Machine-learning estimates, not calculations

Q: What does estimated HSE06 give for the P-Cu pair (P_{O}–Cu_{Zn}) in B4 OZn (remark: shallow levels aren't counted)?
A: The (+4/+3) charge transition level above the VBM is 0.09 eV.

Q: What does ML-estimated HSE06 give for Ca on Al's site next to interstitial N in α-Al2O3 [R-3c] (remark: shallow levels aren't counted)?
A: The (0/-1) charge transition level above the VBM is 3.39 eV.

Q: What does estimated HSE06 give for the vacancy-Fe pair (Vac_{O}–Fe_{Si}) in low quartz (O₂Si) (remark: shallow levels aren't counted)?
A: The (+1/0) charge transition level above the VBM is 3.89 eV.

Q: What does ML-HSE06 give for C on Si's site next to interstitial Fe in β-Si3N4 [P63/m] (remark: shallow levels aren't counted)?
A: The (+1/0) charge transition level above the VBM is 2.64 eV.

Task: estimate the estimated HSE06 result for the Li-Ag pair (Li_{Al}–Ag_{Al}) in wurtzite AlN (remark: shallow levels aren't counted).
Answer: (-3/-4) charge transition level above the VBM 3.54 eV

Q: What does ML-estimated HSE06 give for the Be-W pair (Beᵢ–W_{Hf}) in monoclinic HfO₂ (remark: shallow levels aren't counted)?
A: The (-1/-2) charge transition level above the VBM is 5.23 eV.

Task: estimate the ML-estimated HSE06 result for the Mn-Cu pair (Mnᵢ–Cuᵢ) in diamond-cubic Ge (remark: shallow levels aren't counted).
Answer: (+2/+1) charge transition level above the VBM 0.35 eV

Task: estimate the ML-predicted HSE06 result for the vacancy-As pair (Vac_{As}–As_{Ga}) in zinc-blende AsGa [F4̄3m] (remark: shallow levels aren't counted).
Answer: (+2/+1) charge transition level above the VBM 0.16 eV

Q: What does ML-estimated HSE06 give for the C-Ag pair (C_{Ga}–Ag_{Ga}) in monoclinic Ga₂O₃ (remark: shallow levels aren't counted)?
A: The (+1/0) charge transition level above the VBM is 1.27 eV.

Task: estimate the surrogate HSE06 result for the Fe-C pair (Fe_{Hf}–C_{O}) in monoclinic ordered Hf₀.₅Zr₀.₅O₂ [Pc] (ordered alloy) (remark: shallow levels aren't counted).
Answer: (-1/-3) charge transition level above the VBM 3.73 eV

Task: estimate the ML-HSE06 result for the Si-Mg pair (Si_{Ce}–Mg_{Ce}) in ceria (CeO₂) (remark: shallow levels aren't counted).
Answer: (0/-2) charge transition level above the VBM 1.25 eV

Q: What does surrogate HSE06 give for the Na-Mg pair (Naᵢ–Mg_{C}) in 3C-CSi [F4̄3m] (remark: shallow levels aren't counted)?
A: The (+2/+1) charge transition level above the VBM is 0.43 eV.